Output of a DFT surrogate (not first-principles results)

Task: estimate the ML-DFT-r2SCAN result for Fe2YGe (P4/mmm).
Answer: interband ε_2 at 2 eV 19.1

Task: estimate the ML-DFT-r2SCAN result for PdSrGe2 (Cmcm).
Answer: interband ε_2 at 2 eV 9.5

Task: estimate the ML-DFT-r2SCAN result for Hf2ScTi6GaSb3 (Pmma).
Answer: interband ε_2 at 2 eV 18.8

Q: What does ML-DFT-r2SCAN give for Mn4SnC2Se (P-6m2)?
A: The interband ε_2 at 2 eV is 20.1.

Q: What does ML-DFT-r2SCAN give for Fe3Cu9Ge4Mo2Se6 (Pmmm)?
A: The interband ε_2 at 2 eV is 20.0.

Task: estimate the ML-DFT-r2SCAN result for Ga5Au5Zr2 (Pmmm).
Answer: interband ε_2 at 2 eV 24.0

Task: estimate the ML-DFT-r2SCAN result for Zr29Sc4Nb7N39 (I4/m).
Answer: interband ε_2 at 2 eV 4.30

Task: estimate the ML-DFT-r2SCAN result for SnSc3Sr4 (I222).
Answer: interband ε_2 at 2 eV 12.1

Q: What does ML-DFT-r2SCAN give for La2CdSiAu (P21/m)?
A: The interband ε_2 at 2 eV is 17.7.

Task: estimate the ML-DFT-r2SCAN result for CoRuSb (F-43m).
Answer: interband ε_2 at 2 eV 21.6

Task: estimate the ML-DFT-r2SCAN result for La7MgIn3Ge (P42/nnm).
Answer: interband ε_2 at 2 eV 18.9

Q: What does ML-DFT-r2SCAN give for Au3Pd16Zn3Hf2 (P2)?
A: The interband ε_2 at 2 eV is 24.3.

Task: estimate the ML-DFT-r2SCAN result for CaNiGeMg (P4/nmm).
Answer: interband ε_2 at 2 eV 11.8

Q: What does ML-DFT-r2SCAN give for Zr4GaC2 (Cmcm)?
A: The interband ε_2 at 2 eV is 13.6.

Task: estimate the ML-DFT-r2SCAN result for Au14Pt3Cu2Sc (Ccce).
Answer: interband ε_2 at 2 eV 16.5

Task: estimate the ML-r2SCAN+rVV10 result for Pd2AgN4 (P2/m).
Answer: interband ε_2 at 2 eV 12.0

Task: estimate the ML-DFT-r2SCAN result for MoZn4Si3 (I4/mcm).
Answer: interband ε_2 at 2 eV 21.0

Task: estimate the ML-DFT-r2SCAN result for AuNi4Co5 (P4/mmm).
Answer: interband ε_2 at 2 eV 21.0

Q: What does ML-DFT-r2SCAN give for RhSrBC (P4/nmm)?
A: The interband ε_2 at 2 eV is 11.0.

Task: estimate the ML-DFT-r2SCAN result for In4Ni2Tb5 (Pbam).
Answer: interband ε_2 at 2 eV 18.9

Task: estimate the ML-DFT-r2SCAN result for Ba2AuIn4Ga3 (P-4m2).
Answer: interband ε_2 at 2 eV 23.6

Q: What does ML-DFT-r2SCAN give for GaPd5 (Cmmm)?
A: The interband ε_2 at 2 eV is 19.7.

Task: estimate the ML-DFT-r2SCAN result for Zr9CrNb2 (P4/mmm).
Answer: interband ε_2 at 2 eV 20.2

Task: estimate the ML-DFT-r2SCAN result for W2Pd10Fe3Zn15 (Fmmm).
Answer: interband ε_2 at 2 eV 20.8